Machine-learning estimates for real and hypothetical materials.

- IrSbTe4 (Pca21, orthorhombic): ML-r2SCAN resistivity at 300 K 90 μΩ cm
- Mg3Ga6As8 (P-42m), S on As's site: ML-r2SCAN with HSE06 band edges (remark: further charges may be stable) transition level above valence band (+1/0) 1.24 eV
- Ca3V gate electrode on amorphous SiO2: ML-r2SCAN (remark: a learned potential made the glass; this method failed a lab check) effective work function 3.01 eV
- AgBSe2 (I-42d, tetragonal): ML-r2SCAN electronic permittivity 8.2